Estimates, from a fitted model

Each compound, then its ML-estimated lattice parameter c [Å]
Co$_2$In$_9$Sc [P6/mmm] 5.8
STeTi [P$\bar{3}$m1] 7.2
BaFeLuMgO$_5$ [P4mm] 9.8
As$_2$KRu$_2$ [I4/mmm] 13.1
Co$_2$O$_9$Sr$_3$Te [P6$_3$/mmc] 12.1
Sc$_5$Tl$_2$ [R$\bar{3}$m] 8.9
O$_8$Si$_2$TiZn$_2$ [P4bm] 5.7
Ca2Hg3Br2O4 [I4/mmm] 13.1
Fe2CoWO6 [R-3] 13.8
Al$_6$N$_2$Si$_3$ [R3m] 26.9
GaGeHo [I4$_1$md] 8.6
Ca$_2$H$_2$O$_8$SiV$_2$ [I$\bar{4}$] 7.0
Li$_{0.92}$Na$_{0.08}$Ni$_{0.3}$Al$_{0.2}$Co$_{0.5}$O$_2$ [R$\bar{3}$m] 19.1
Sn$_{0.83}$V$_{0.1395}$Cr$_{0.0155}$S$_2$ [P$\bar{3}$m1] 9.7
Rb$_2$SnTe$_4$Zn [I$\bar{4}$2m] 7.9
NiSbPt [P63/mmc] 5.3
AlBa$_2$Li$_3$ [P6$_3$/mmc] 13.6
CaF$_2$K$_3$Na$_8$O$_{36}$Se$_6$ [R$\bar{3}$] 13.2
Na2WO3SeF3 [I41/amd] 12.9
BaCoO$_5$Pr$_2$ [I4/mcm] 9.4
AgAsYb [P6$_3$mc] 6.7
Dy$_3$N$_4$Ni$_{11}$ [P6/mmm] 6.0
AlGdNi$_4$ [P6/mmm] 4.97
Br$_6$CuHg [R$\bar{3}$] 13.7